# Neural-network predictions for known or invented materials (not first-principles results)

Calculations on a (11-21)-oriented surface of W₂AlSi₃ in No. 151 with ML-r2SCAN+rVV10 yield a surface energy of 2.58 J/m2. Calculations on HfMoO5 in C2/c with ML-PBEsol+U yield an electronic permittivity of 3.94. With ML-r2SCAN, quasi-harmonic to first order, we obtain for Ni₂SbTe in No. 187 a mean linear thermal expansion at 300 K by r2SCAN of 14.3 10⁻⁶/K. Calculations on a P monovacancy in SrPt₄P₆ in No. 15 (under the most favorable growth conditions for the defect) with ML-r2SCAN with HSE06 band edges (remark: further charges may be stable) yield a formation energy with Fermi level in mid gap of 2.53 eV. Calculations on ML MoSe₂ covered by a-Ga₀.₆Zr₀.₄O₁.₂₄N₀.₃₁ with ML-r2SCAN with hybrid band edges (remark: a learned potential made the glass; this method failed a lab check) yield an electron barrier of 0.95 eV. Calculations on a (10-11)-oriented surface of Tm₃S₂ in No. 164 with ML-r2SCAN yield a surface energy of 1.01 J/m2. Calculations on Zn₂WO₄ in No. 44 with ML-r2SCAN yield an electronic permittivity of 6.10. Calculations on Al₇InGe₄Te₄ in No. 12 with ML-r2SCANh yield a static dielectric constant of 12.7.